# Estimates from a network trained on simulations for possibly hypothetical materials (not first-principles results)

| compound | space group | system | functional | formation energy of a pair of neighbouring anti-site defects [eV] |
|---|---|---|---|---|
| Nb1 Ta2 Ti4 | No. 2 | Nb/Ta site exchange, charge: 0 | ML-r2SCAN | -0.13 |
| Ga2 N4 Si1 Zn1 | No. 59 | N/Zn site exchange, charge: 0 | ML-r2SCAN | 9.20 |
| GaRh | Pm-3m | Ga and Rh on each other's sites, charge: 0 | ML-r2SCAN | 2.83 |
| Fe6 O10 Si1 Sr3 | No. 99 | Si/Sr site exchange, charge: 0 | ML-r2SCAN+rVV10 | 5.54 |